# Values estimated by a neural network for possibly hypothetical materials (not simulated directly)

ML-r2SCAN meta-GGA run on Pd3TaY2 in Amm2 finished: vF,rms = 3.00 ×10⁵ m/s
ML-r2SCAN meta-GGA run on V8Ta in I4/mmm finished: vF,rms = 3.14 ×10⁵ m/s
ML-r2SCAN meta-GGA run on W3Co6AlTa7 in Cmmm finished: vF,rms = 2.47 ×10⁵ m/s
ML-r2SCAN meta-GGA run on Co2SeS3 in Pm finished: vF,rms = 3.94 ×10⁵ m/s
ML-r2SCAN meta-GGA run on Au5Ti3Sr in P21/m finished: vF,rms = 2.41 ×10⁵ m/s
ML-r2SCAN meta-GGA run on ScOs2Ba3O9 in P-3m1 finished: vF,rms = 2.78 ×10⁵ m/s
ML-r2SCAN meta-GGA run on IrCr8 in I4/mmm finished: vF,rms = 2.46 ×10⁵ m/s
ML-r2SCAN meta-GGA run on VW5Nb6 in Immm finished: vF,rms = 4.86 ×10⁵ m/s
ML-r2SCAN meta-GGA run on Zn3Cr3In8Fe3Cu2Rh3 in I-4 finished: vF,rms = 3.28 ×10⁵ m/s
ML-r2SCAN meta-GGA run on Mg3Zn6Sn6Pt5Au in P-3m1 finished: vF,rms = 8.4 ×10⁵ m/s
ML-r2SCAN meta-GGA run on Ga5Ba in Cmmm finished: vF,rms = 8.4 ×10⁵ m/s
ML-r2SCAN meta-GGA run on Zr3AuAs in C2/m finished: vF,rms = 2.94 ×10⁵ m/s
ML-r2SCAN+rVV10 run on Nd4SnHf2 in I4/mmm finished: vF,rms = 2.91 ×10⁵ m/s
ML-r2SCAN meta-GGA run on SrCaLa2Fe in P4/mmm finished: vF,rms = 2.76 ×10⁵ m/s
ML-r2SCAN meta-GGA run on SnGa2In in Pmmn finished: vF,rms = 12.6 ×10⁵ m/s
ML-r2SCAN+rVV10 run on Sn2SrSb in P4/mmm finished: vF,rms = 10.1 ×10⁵ m/s
ML-r2SCAN meta-GGA run on Ni5SbB2 in Immm finished: vF,rms = 3.89 ×10⁵ m/s
ML-r2SCAN meta-GGA run on IrSrGe2 in Pm finished: vF,rms = 5.79 ×10⁵ m/s
ML-r2SCAN meta-GGA run on Ta5Ti2Nb5Al4 in Pmc21 finished: vF,rms = 2.28 ×10⁵ m/s
ML-r2SCAN+rVV10 run on CuRhY2 in R3m finished: vF,rms = 4.61 ×10⁵ m/s
ML-r2SCAN meta-GGA run on Co6Ti3Ta4 in R-3m finished: vF,rms = 2.00 ×10⁵ m/s
ML-r2SCAN meta-GGA run on Ru3Pd3Al2Y9La2 in C2/m finished: vF,rms = 2.55 ×10⁵ m/s
ML-r2SCAN meta-GGA run on Ni2Pd6Cr in C2/m finished: vF,rms = 2.69 ×10⁵ m/s
ML-r2SCAN meta-GGA run on Al14GaMn in R-3m finished: vF,rms = 6.15 ×10⁵ m/s
ML-r2SCAN meta-GGA run on CoMnCa2 in P21/m finished: vF,rms = 2.66 ×10⁵ m/s
ML-r2SCAN meta-GGA run on Co8Pd2Fe in R3m finished: vF,rms = 4.58 ×10⁵ m/s
ML-r2SCAN meta-GGA run on Fr8Cl5Br in I-4 finished: vF,rms = 2.25 ×10⁵ m/s
ML-r2SCAN meta-GGA run on In2Hf4ON in P-3m1 finished: vF,rms = 4.49 ×10⁵ m/s
ML-r2SCAN meta-GGA run on In2IrCr in Fm-3m finished: vF,rms = 6.71 ×10⁵ m/s
ML-r2SCAN meta-GGA run on Fe8Zr3La in R3m finished: vF,rms = 2.78 ×10⁵ m/s
ML-r2SCAN meta-GGA run on Bi2AlZr3V3 in P63/mmc finished: vF,rms = 1.91 ×10⁵ m/s
ML-r2SCAN meta-GGA run on ZnSn4Ca in Pmma finished: vF,rms = 7.64 ×10⁵ m/s